# Output of a DFT surrogate (not first-principles results)

## β-Ga0.5Al1.5O3/β-Al1.25In0.5Ga0.25O3 heterojunction on β-Al0.75Ga1.25O3(010)
an ML model of a dielectric-dependent hybrid + spin-orbit coupling results
remark: this method failed a lab check
valence-band offset (β-Al1.5Ga0.5O3 minus β-Al1.25In0.5Ga0.25O3): -0.03 eV

## BaTiO3/SrZr0.25Hf0.75O3 on Ba0.5Pb0.5HfO3(001)
an ML model of a dielectric-dependent hybrid + spin-orbit coupling results
remark: this method failed a lab check
valence-band offset (BaTiO3 minus SrZr0.25Hf0.75O3): 0.93 eV

## CaSnO3/PbGe0.75Ti0.25O3 heterojunction on Ba0.5Pb0.5SnO3(001)
an ML model of a dielectric-dependent hybrid + spin-orbit coupling results
remark: this method failed a lab check
valence-band offset (CaSnO3 minus PbTi0.25Ge0.75O3): -1.51 eV

## β-Ga1.5Al0.5O3/β-In0.5Al0.5GaO3 heterojunction on β-AlGaO3(−201)
an ML model of a dielectric-dependent hybrid + spin-orbit coupling results
remark: this method failed a lab check
valence-band offset (β-Al0.5Ga1.5O3 minus β-Al0.5In0.5GaO3): -0.51 eV

## β-In0.5Al1.5O3/β-AlGa0.75In0.25O3 heterojunction on β-Al0.5In0.5GaO3(−201)
an ML model of a dielectric-dependent hybrid + spin-orbit coupling results
remark: this method failed a lab check
valence-band offset (β-Al1.5In0.5O3 minus β-AlIn0.25Ga0.75O3): -0.06 eV

## LaScO3/Y0.5La0.5ScO3 heterojunction on SrZrO3(001)
an ML model of a dielectric-dependent hybrid + spin-orbit coupling results
remark: this method failed a lab check
valence-band offset (LaScO3 minus La0.5Y0.5ScO3): -0.02 eV

## LaY0.75Ga0.25O3/PbHfO3 heterojunction on BaSn0.75Ti0.25O3(001)
an ML model of a dielectric-dependent hybrid + spin-orbit coupling results
remark: this method failed a lab check
valence-band offset (LaGa0.25Y0.75O3 minus PbHfO3): -0.73 eV

## Sr0.5Ca0.5SnO3/Na0.5Ag0.5TaO3 on AgTaO3(001)
an ML model of a dielectric-dependent hybrid + spin-orbit coupling results
remark: this method failed a lab check
valence-band offset (Sr0.5Ca0.5SnO3 minus Na0.5Ag0.5TaO3): -1.15 eV

## Ca0.5Sr0.5SnO3/SrGeO3 heterojunction on LaInO3(001)
an ML model of a dielectric-dependent hybrid + spin-orbit coupling results
remark: this method failed a lab check
valence-band offset (Sr0.5Ca0.5SnO3 minus SrGeO3): -0.87 eV

## β-Ga1.5Al0.5O3/β-Al0.5In0.25Ga1.25O3 heterojunction on β-Al0.75Ga1.25O3(−201)
an ML model of a dielectric-dependent hybrid + spin-orbit coupling results
remark: this method failed a lab check
valence-band offset (β-Al0.5Ga1.5O3 minus β-Al0.5In0.25Ga1.25O3): -0.24 eV

## SrTi0.5Sn0.5O3/KNb0.5Ta0.5O3 heterojunction on BaSnO3(001)
an ML model of a dielectric-dependent hybrid + spin-orbit coupling results
remark: this method failed a lab check
valence-band offset (SrSn0.5Ti0.5O3 minus KTa0.5Nb0.5O3): -0.32 eV

## PbSn0.25Hf0.75O3/LaSc0.75Al0.25O3 heterojunction on BiAl0.75Ga0.25O3(001)
an ML model of a dielectric-dependent hybrid + spin-orbit coupling results
remark: this method failed a lab check
valence-band offset (PbHf0.75Sn0.25O3 minus LaAl0.25Sc0.75O3): 0.77 eV